Formula & Method & Remark & n-SBH [eV] \\
\hline
Ti$_{2}$In$_{5}$–AlN(0001) interface & ML-r2SCAN with HSE06 band edges & this method failed a lab check & 2.5 \\
ZrVSi–4H-SiC(0001) interface & ML-r2SCAN with HSE06 band edges & this method failed a lab check & 1.3 \\